Learned estimates of DFT results for possibly hypothetical materials (not simulated directly):

Q: What does ML-r2SCAN+rVV10 with HSE06 band edges give for the zircon GdVO$_4$ (100)/hexagonal CaAgAs (10$\bar{1}$0) heterointerface (remark: 4f levels left out)?
A: The valence band step from the substrate to the film is -4.32 eV.

Task: estimate the ML-DFT (r2SCAN) result for non-crystalline Si-Sr-Ta-O-N (cation ratio Si:Sr:Ta = 54:28:18, N/(N+O) = 0.37) (remark: a learned potential made the glass).
Answer: predicted E$_{gap}$ (incl. tail states) 2.79 eV

Q: What does ML-r2SCAN+rVV10 give for Bi (0001)/rock salt-type NaCl (001) (remark: this method failed a lab check)?
A: The W$_{sep}$ is 0.21 J m-2.

Q: What does ML-DFT (r2SCAN) give for a neutral O vacancy in NiBiAlO4 (P4122) (O-rich)?
A: The defect formation enthalpy ΔH$_f$ is 4.05 eV.

Task: estimate the ML-DFT (r2SCAN) result for the tetragonal IrPdP(201) surface (P4/nmm, #129).
Answer: work function 5.06 eV

Q: What does ML-DFT (r2SCAN) give for monoclinic CuPdLa$_4$ (C2/c, #15)?
A: The bare plasma frequency ω$_{pl}$ is 2.28 eV.

Q: What does ML-r2SCAN+rVV10 with HSE06 band edges give for a ZrSiSe contact to 1L-h-BN (remark: this method failed a lab check)?
A: The electron barrier height is 3.78 eV.

Q: What does ML-DFT (r2SCAN) give for SrCaO2 (P4/mmm)?
A: The ε$_∞$ (r2SCAN) is 3.54.

Task: estimate the ML-hybrid DFT (HSE06) result for the H interstitial ($\mathrm{H_{i}}$) in orthorhombic Nb$_2$Ca$_2$O$_7$ (Cmc2$_1$, #36) (remark: further charges may be stable).
Answer: (+1/0) thermodynamic transition level above the valence band edge 4.02 eV

Q: What does ML-r2SCAN+rVV10 give for non-crystalline SnAlInSiO$_x$ (Sn:Al:In:Si = 53:25:12:10) (remark: a learned potential made the glass)?
A: The formation energy E$_f$ is -2.19 eV per atom.

Q: What does ML-DFT (r2SCAN) give for monoclinic TiNiSrS$_3$ (P2$_1$/m, #11)?
A: The shear modulus G is 39.5 GPa.

Task: estimate the ML-DFT (r2SCAN) result for a neutral missing B atom (VB) in hexagonal Ir$_3$GaB$_4$ (P6$_3$/m, #176) (B-rich).
Answer: defect formation enthalpy ΔH$_f$ -0.04 eV

Task: estimate the ML-HSE06 + SOC result for the interface of In$_{0.125}$Ga$_{0.875}$As with AlAs$_{0.875}$P$_{0.125}$ grown on Ge(110) (remark: this method failed a lab check).
Answer: valence band step from the second layer to the first layer 0.71 eV

Q: What does an ML model of the study of adsorption in HSE06 (starting from r2SCAN's structures) give for the (105) surface of Mo2CoB2 (Immm)?
A: The E$_{ads}$(H) from HSE06 is -0.94 eV.

Task: estimate the ML model of a learned potential result for non-crystalline SiLaTiO$_x$ (Si:La:Ti = 59:32:9).
Answer: mass density (ρ) 3.76 g/cm³

Q: What does ML-DFT (r2SCAN) give for non-crystalline silicon aluminum tantalum oxide (Al/(Si+Al+Ta) = 0.06, Ta/(Si+Al+Ta) = 0.06) (remark: a learned potential made the glass)?
A: The energy of formation is -2.93 eV per atom.